Estimates for ideal, clean interfaces

Crystal  Theory  Remark  Work of separation [J/m²]
La(001) on ZrO2(100) (polar orthorhombic hafnia structure)  surrogate r2SCAN+rVV10  this method failed a lab check: a work of adhesion's change between two substrates  1.8
Pm-3m LaCd(100) on P-3m1 Rb2PtC2(10-10)  surrogate r2SCAN+rVV10  this method failed a lab check: work of separation  0.31
P63/mmc La(0001) on P6/mmm ZrB2(10-11)  surrogate r2SCAN+rVV10  -  2.81
P6/mmm NbB2(0001) on Im-3m Fe(111)  surrogate r2SCAN+rVV10  -  4.86
film of molybdenum diphosphide (010) [Cmc2$_{1}$] on SrNiF$_{6}$(11$\bar{2}$0) [R$\bar{3}$m]  surrogate r2SCAN+rVV10  this method failed a lab check: work of separation  1.36
film of rhodium(100) [Fm$\bar{3}$m] on titanium diboride (10$\bar{1}$2) [P6/mmm]  surrogate r2SCAN+rVV10  -  5.59
film of Ag$_{3}$Sn(021) [Pmmn] on ruthenium aluminide (110) [Pm$\bar{3}$m]  surrogate r2SCAN+rVV10  -  2.69
film of scandium vanadate (101) [I4$_{1}$/amd] on lanthanum oxide (0001) [P$\bar{3}$m1]  surrogate r2SCAN+rVV10  -  1.43
film of ZrMo$_{2}$(110) [Fd$\bar{3}$m] on cadmium selenide (11$\bar{2}$0) [P6$_{3}$mc]  surrogate r2SCAN+rVV10  this method failed a lab check: work of separation  2.03
film of lanthanum(111) [Fm$\bar{3}$m] on aluminum niobate (20$\bar{1}$) [C2/m]  surrogate r2SCAN+rVV10  this method failed a lab check: work of separation  2.27
I-4 Ni3P(100) on Pnma NiSi(001)  surrogate r2SCAN+rVV10  -  3.37
P6/mmm YCo5(10-10) on Fm-3m RbBr(100)  surrogate r2SCAN+rVV10  this method failed a lab check: work of separation  0.6